Estimated by a model fitted to DFT

formula & space group & system & method & result \\
\hline
polar orthorhombic HfO2 & - & substitutional C on the O sublattice paired with Fe at a Hf site & estimated HSE06 & fixed-charge binding energy for C_O(-2) + Fe_Hf(-1) → C_O–Fe_Hf(-3) -0.03 eV \\
diamond & - & single F interstitial and the Be_C substitutional defect side by side & estimated HSE06 & complex binding energy for total charge 0 3.48 eV \\
α-quartz SiO2 & - & N_i defect and one Sc atom in place of a host Si atom side by side & surrogate HSE06 & binding energy (attraction positive) for Sc_Si(0) + N_i(+2) → Sc_Si–N_i(+2) 2.05 eV \\
rock-salt MgO & - & C_O-N_O complex & estimated HSE06 & fixed-charge binding energy for C_O(+3) + N_O(0) → C_O–N_O(+3) 3.63 eV \\
theta-Al2O3 & - & Be on the Al sublattice and the Li_Al substitutional defect on neighbouring sites & ML-predicted HSE06 & binding energy with the Fermi level at mid-gap -1.03 eV \\
wurtzite GaN & - & N_Ga-F_i complex & ML-HSE06 & binding energy (positive if they attract) (N_Ga(+2) + F_i(-1) → N_Ga–F_i(+1)) 2.66 eV \\
wurtzite AlN & - & complex of an Ag_Al substitution and silver on the aluminum site & ML-estimated HSE06 & pair binding energy at total charge -1 0.48 eV \\
3C-SiC & - & Be on Si's site next to interstitial H & surrogate HSE06 & charge-neutral pair binding energy 3.87 eV \\
zinc-blende InP & - & complex of the Co_i defect and the K_i defect at nearest-neighbour separation & ML-HSE06 & equilibrium binding energy at mid-gap -0.18 eV \\
rutile SnO2 & - & nearest-neighbor pair of a Fe_i interstitial and C on the Sn site & ML-HSE06 & binding energy evaluated at mid-gap 1.86 eV \\
InGaZnO4 & P2/m & W_In substitutional defect directly beside one Be atom in place of a host In atom, an ordered alloy & estimated HSE06 & binding energy (positive if they attract) (Be_In(-1) + W_In(+3) → Be_In–W_In(+2)) 1.36 eV \\
diamond cubic Si & Fd-3m & Mn_i-Ni_i complex & ML-HSE06 & binding energy of the neutral pair 0.34 eV \\
hafnon, HfSiO4 & - & vacant Si site as a nearest neighbour of a single Fe atom replacing Hf & estimated HSE06 & binding energy (positive if they attract) (between neutral defects) 0.71 eV \\
HfZrO4 & Pc & substitutional F on the O site with one Se atom in place of a host O atom as its nearest neighbour, an ordered alloy & ML-predicted HSE06 & binding energy at E_F = mid-gap 0.23 eV \\
germanium & - & interstitial Li paired with Bi at a site normally held by Ge at nearest-neighbour distance & ML-predicted HSE06 & binding energy (positive if they attract) (Bi_Ge(+1) + Li_i(+1) → Bi_Ge–Li_i(+2)) -0.28 eV \\